Approximate values from a learned model for known or invented materials:

Crystal, Symmetry, Case, Theory, Remark, Result
Nb₂TiZn₆, P6/mmm, (112̄2) surface, an ML model of the study of adsorption in HSE06 (starting from r²SCAN's structures), -, O adsorption energy (HSE06) -1.9 eV
Re (101̄0)–ML MoS₂ interface, -, -, ML-r²SCAN+rVV10, -, unrelaxed work of adhesion 1.9 J m⁻²
RaIn2O4, Imma, -, ML-DFT (r2SCAN), -, ion-clamped dielectric constant 4.4
Ag2S3O6, C2/c, -, ML-r²SCAN+rVV10, -, shear modulus μ 9 GPa
Cs₃F₂₄FrI₄, P1̄, -, ML-DFT (r2SCAN), -, electron effective mass 7 mₑ
OsSi₂W₅, P4mm, "pair of W_Os and Os_W antisite defects, charge: 0", ML-DFT (r2SCAN), -, defect formation energy E_form of a closely spaced antisite pair -0.1 eV
a-Ta₀.₁Sb₀.₂₅Se₀.₆₅, -, -, ML-r²SCAN+D3, a learned potential made the glass, formation energy -0.3 eV atom⁻¹
Bi₂O₁₂Ra₂Ti₃Zn, Cm, -, ML-DFT (r2SCAN), -, ion-clamped dielectric constant 5.2